At the ML-RPBE level, the (001) surface of ErFe4Ge2 [Pnnm] shows a DFT (RPBE) adsorption energy for S* of -2.52 eV. According to ML-DFT (r2SCAN), WNiRh6 [C2/m] has a B0 of 278 GPa. According to ML-DFT (r2SCAN), Nb2IrAu2 [I4/mmm] has a ΔEf of -0.30 eV atom⁻¹. According to ML-r²SCAN+rVV10 with HSE06 band edges, the Zn(0001)/AlF3(01−12) interface has a barrier height ΦBn of 1.48 eV. According to ML-DFT-PBEsol, a neutral vacant strontium site in Sr2Ni4Sn3 [Cmce] (Sr-rich) has a defect formation energy of 2.09 eV. According to ML-r²SCAN0, Rb3NaTiO4 [P21/c] has a high-frequency dielectric constant of 2.57. According to ML-r²SCAN, quasi-harmonic to first order, ScFeSb [F-43m] has a r²SCAN orientation-averaged coefficient of linear thermal expansion at 300 K of 11.3 ppm/°C. According to ML-DFT (r2SCAN), Cu7Ni7Pd4Se15 [P4/mmm] has a shear modulus of 27.7 GPa. According to ML-DFT (r2SCAN), Sc5AgSn3 [P6_3/mcm] has a shear modulus of 46.3 GPa. At the ML-r²SCAN+rVV10 level, orthorhombic CsCuO(110) covered by hexagonal AlN(0001)A (remark: this method failed a lab check) shows a work of separation per unit area of 0.90 J/m2. At the ML-r²SCAN+rVV10 with HSE06 band edges level, the orthorhombic Ir2Si(010)/rhombohedral Al(01-12) contact (remark: this method failed a lab check) shows a barrier height ΦBn of 0.93 eV. At the ML-DD-RSH-CAM level, niobium on the hafnium site in CaHfO3 (calcium hafnate) [Pnma] (remark: further charges may be stable) shows a (+/0) defect level above the top of the valence band of 4.96 eV.